Task: estimate the ML-r²SCAN+rVV10 with HSE06 band edges result for I4/mmm Pt2Si(112) on R-3m Sr3P2O8(0001) (remark: this method failed a lab check).
Answer: electron barrier 5.58 eV

Q: What does ML-r²SCAN+rVV10 give for Fe(110) on Y2Si2O7(111) (thortveitite structure) (remark: this method failed a lab check)?
A: The work of separation is 1.31 J/m².

Task: estimate the ML-r2SCAN meta-GGA result for triclinic ZnAl3PSe4 (P1).
Answer: shear modulus 30.4 GPa

Q: What does ML-HSE06 with spin–orbit coupling give for the Ge/Al0.125In0.875As heterojunction, (001) orientation, at the in-plane lattice constant of GaAs (remark: this method failed a lab check)?
A: The hole barrier from the first layer into the second is 0.32 eV.

Task: estimate the ML-r²SCAN+rVV10 with HSE06 band edges result for Bi(0001) deposited on LaAlO3(10−10) (rhombohedral perovskite structure).
Answer: electron barrier 2.05 eV

Task: estimate the ML-r2SCAN meta-GGA result for trigonal BiBTeO6 (P312).
Answer: electronic permittivity 4.45

Q: What does ML-DD-RSH-CAM give for a substitutional Mg impurity at the Lu site (Mg_Lu) in orthorhombic barium lutetium oxide BaLu2O4 (Pnma) (remark: further charges may be stable)?
A: The transition level above valence band (+1/0) is 1.20 eV.

Q: What does an ML model of a learned potential give for amorphous Ge13Ga13Te51Se23?
A: The density is 5.09 g/cm³.

Task: estimate the ML-r²SCAN+rVV10 result for a neutral S vacancy in Na4ZrS4 (Pnma) (S-rich).
Answer: defect formation energy 4.62 eV

Q: What does ML-r2SCAN meta-GGA give for orthorhombic calcium niobium oxide CaNb6O16 (Amm2)?
A: The estimated band gap is 2.15 eV.

Task: estimate the ML-r2SCAN meta-GGA result for Mg3Zn2Si25Se40 (P-1) (at 300 K).
Answer: isotopically pure lattice thermal conductivity 1.57 W/(m K)

Task: estimate the ML-r²SCAN+rVV10 result for triclinic TlIn2Ga2O6(AsO4) (P-1).
Answer: estimated band gap 1.75 eV